compound & space group & case & theory & remark & result \\
\hline
Zn3Cu3SnBi & Cmmm, no. 65 & - & ML-r2SCAN & - & compressional wave velocity 3.77 km s⁻¹ \\
Ca2NiIr3Ge4 & P-4m2, no. 115 & - & ML-r2SCAN & - & interband ε2 at 5 eV 6.23 \\
SmOF (samarium oxide fluoride) & R-3m, no. 166 & Zr_Sm, in the growth limit that most favours this defect & ML-r2SCAN with HSE06 band edges & further charges may be stable & E_form at the VBM (q = +1) -3.90 eV \\
P6_3/mmc C(0001) covered by Fm-3m NdSe(100) & - & - & ML-r2SCAN+rVV10 & - & contact potential -1.78 eV \\